The numbers that follow are not calculations or measurements: all are machine-learned estimates of what the specified method would give. Some random noise has been added.

Modelling a pair made of a substitutional antimony impurity at the aluminum site and a substitutional vanadium impurity at the aluminum site in B3 AlAs with ML-estimated HSE06, one finds that the E_b for neutral pair from neutral constituents (isolated defects minus complex) is about 0.86 eV.
The ML-estimated r2SCAN data give the dopant segregation energy for palladium at an interstitial site at the Ge (001) face beneath a layer of a-HfO2 (remark: an idealized interface; a learned potential made the glass) as -0.39 eV.
System: the $\mathrm{Co_{i}}$-$\mathrm{P_{Ti}}$ complex in antiferrodistortive SrTiO$_{3}$; functional: ML-estimated HSE06; binding energy (energy cost of separating the pair) for neutral pair from neutral constituents: 0.9 eV.
Based on ML-estimated r2SCAN, the segregation energy per dopant atom for silver at an interstitial site placed at the a-Hf0.5Zr0.5O1.45N0.36-on-Si (001) interface (remark: an idealized interface; a learned potential made the glass) is estimated at -1.7 eV.
For an Ag–H defect pair (Ag_i–H_i) in tungstenite (S2W) (No. 194), the ML-estimated HSE06 binding energy of the complex (positive = bound) for neutral pair from neutral constituents is 1.06 eV.
Density functional theory with ML-estimated r2SCAN puts the interfacial dopant segregation energy for substitutional aluminum on the Si site at the interface that Si (001) forms with a-Nb2O5 (remark: an idealized interface; a learned potential made the glass) at -1.01 eV.
According to ML-estimated r2SCAN, the dopant segregation energy for an extra aluminum atom between lattice sites located at the SiGe (001)/LaPd3 boundary (remark: an idealized interface) equals -3.9 eV.
Property: binding energy (positive if they attract) (between neutral defects); system: a defect pair of a substitutional fluorine atom and a substitutional fluorine atom (F<sub>Ge</sub>–F<sub>Ge</sub>) in α-germanium; ML-estimated HSE06 value: about 2.0 eV.
For the Mo (110)/N-terminated ε-Fe2N-structured Ta2N (11-21) junction incorporating manganese at a dose of 1.2e15 cm^-2 (remark: this method has passed no lab check, and failed one on pairs that react), we find the ML-estimated r2SCAN+rVV10 relaxed work of adhesion to be about 4.2 J/m².
For sulfur on the Se sublattice with the boron-on-Mo substitution as its nearest neighbour in single-layer MoSe2, the binding energy (neutral pair relative to its separate neutral parts, positive if bound) at the ML-estimated HSE06 level of theory is 0.3 eV.
Using ML-estimated HSE06, we find that the complex binding energy (neutral pair from neutral constituents, energy released on pairing) for a F–Ga defect pair (F_Ge–Ga_Si) in zinc blende SiGe (F-43m, ordered mixed crystal) is 1.5 eV.
Note on substitutional beryllium where RhGe meets SiGe (110) (remark: an idealized interface): dopant segregation energy with ML-estimated r2SCAN is about -0.5 eV.
